Machine-learning estimates, not calculations

{"compound": "diamond cubic Si", "space_group": "Fd-3m", "system": "Br on Si's site next to interstitial Na", "method": "ML-predicted HSE", "remark": "shallow levels aren't counted", "transition level above valence band (+1/0) [eV]": 0.87}
{"compound": "BN", "space_group": "F-43m", "system": "Cl on N's site next to interstitial vanadium (V, which isn't a vacancy)", "method": "surrogate HSE", "binding energy (positive if they attract) (Cl_N(0) + vanadium_i(0) → Cl_N–vanadium_i(0)) [eV]": 2.37}